| Crystal | Symmetry | System | Theory | Remark | Result |
|---|---|---|---|---|---|
| Ga2AlAsSe2S | No. 8 | - | ML-DFT (r2SCAN) | - | ε_∞ (r2SCAN) 6.9 |
| elemental ruthenium | No. 225 | dilute-limit Se incorporation | ML-DFT (r2SCAN) | - | ΔH_sol (elemental solute reference) 1.7 eV |
| monolayer PtS2 on AuIn2(111) | - | - | ML-r²SCAN+rVV10 with HSE06 band edges | this method failed a lab check | barrier height Φ_Bn 0.8 eV |
| calcium-magnesium-lanthanum glass (77 at.% Ca, 18 at.% Mg and 5 at.% La) | - | - | ML-DFT (r2SCAN) | a learned potential made the glass | formation energy per atom 0.1 eV/atom |
| HfTe3O6 | No. 148 | phosphorus-on-oxygen substitution, under the most favorable growth conditions for the defect | ML-r²SCAN with HSE06 band edges | further charges may be stable | formation energy with the Fermi level at midgap 6.1 eV |
| silicon-antimony-tellurium-selenium glass (9 at.% Si, 13 at.% Sb, 14 at.% Te and 64 at.% Se) | - | - | an ML model of a learned potential | - | volumetric mass density 4.5 g/cc |
| film of crystalline HfN on HfO2 | - | - | ML-DFT (r2SCAN) | a learned potential made the glass | W_sep (unrelaxed) 2.8 J m⁻² |
| zirconium-yttrium glass (68 at.% Zr and 32 at.% Y) | - | - | ML-DFT (r2SCAN) | a learned potential made the glass; the modulus is about 15% above a fully relaxed glass's | Young's modulus 52 GPa |
| amorphous P50Ce39Si11 oxide | - | - | ML-r²SCAN+rVV10 | a learned potential made the glass | volumetric mass density 3.9 g/cc |
| amorphous SiO2/HfO2 gate stack with 50% Tl–50% Lu oxide dipole layer | - | - | ML-DFT (r2SCAN) | a learned potential made the glass; this method failed a lab check; the HfO2 is largely crystalline | V_t shift -0.74 V |
| Ti2Ga4C | P-3m1 | (0001) surface | ML-DFT (r2SCAN) | - | vacuum work function 4.5 eV |
| Na3Pb2NbS6 | No. 12 | - | ML-DFT (r2SCAN) | - | heat of formation -1.1 eV/atom |
| Y3Ag4Sn4(100) | No. 71 | - | ML-DFT (r2SCAN) | - | vacuum work function 4.2 eV |
| Ba3Ag | No. 62 | - | ML-r²SCAN, from the Fermi surface | - | mean free-carrier plasma frequency ω_pl 1.3 eV |
| CuAl2Se4 | No. 227 | neutral vacant copper site, μ_Cu at the Cu-rich limit | ML-DFT (r2SCAN) | - | defect formation enthalpy ΔH_f 1.5 eV |
| Al2Ge2O7 | No. 15 | scandium-on-aluminum substitution, under the most favorable growth conditions for the defect | ML-r²SCAN with HSE06 band edges | further charges may be stable | formation energy with the Fermi level at midgap 0.7 eV |
| Zn0.6875Cd0.3125Se/In0.8125Ga0.1875As0.875P0.125 heterojunction, strained to Zn0.75Cd0.25Se (001) | - | - | ML-HSE06+SOC | this method failed a lab check | ΔE_v (Zn0.6875Cd0.3125Se relative to In0.8125Ga0.1875As0.875P0.125) -0.9 eV |
| single-layer PdSe2 in contact with Cu3Au (111) | - | - | ML-r²SCAN+rVV10 with HSE06 band edges | this method failed a lab check | barrier height Φ_Bn 0.9 eV |
| Mg2NiIrO6 | No. 14 | - | ML-r²SCAN+U and HSE06 | - | total (electronic + ionic) dielectric constant 20 |
| cubic double perovskite strontium aluminum niobate(311) | - | - | ML-DFT (r2SCAN) | - | E_vac − E_VBM 5.3 eV |
| CaBiGaB2O7(001) | No. 35 | - | ML-r²SCAN+rVV10 | - | surface energy per unit area 1.1 J m⁻² |
| amorphous Al43Ti36La21 oxide | - | - | ML-r²SCAN+rVV10 | a learned potential made the glass | volumetric mass density 4.3 g/cc |
| GeSe2 | I41/a | Ge and Se on each other's sites, charge: 0 | ML-DFT (r2SCAN) | - | swap energy ΔE_swap for two nearby atoms 2.7 eV |
| Sc31.2La7.2Bi1.6O60 glass | - | - | ML-r²SCAN+rVV10 | a learned potential made the glass | volumetric mass density 4.8 g/cc |
| NiTiF6 | No. 191 | calculated at 300 K | ML-r²SCAN+U | - | lattice contribution to thermal conductivity in the isotopically pure limit 5 W/mK |
| single-layer HfS2 in contact with Ta (110) | - | - | ML-r²SCAN+rVV10 | - | W_ad (unrelaxed) 2.5 J m⁻² |
| Cd2P2Se6 | R-3 | - | ML-hybrid DFT (HSE06) | - | predicted energy gap 2.1 eV |
| ZrMo2O6 | No. 60 | - | ML-hybrid DFT (HSE06) | - | predicted energy gap 1.1 eV |
| VPd4Pt4 | No. 139 | - | ML-DFT (r2SCAN) | - | heat of formation -0.3 eV/atom |
| Rb2Mg5P4(310) | No. 63 | - | ML-DFT (r2SCAN) | - | E_vac − E_VBM 3.3 eV |
| Ba2HfFe3Te2Se2S3 | No. 139 | calculated at 300 K | ML-r²SCAN+rVV10 | - | lattice contribution to thermal conductivity in the isotopically pure limit 1.5 W/mK |
| Sn3SbAs | No. 156 | - | ML-r²SCAN+rVV10 | - | B_0 43 GPa |